LaYbBiMo3Os (Pm) was studied in ML-r2SCAN+rVV10, where its largest atomic moment equals 0.247 μB.
La2MgAl8Si (R-3m) was studied in ML-DFT (r2SCAN), where its rms Fermi velocity equals 5.97 ×10⁵ m/s.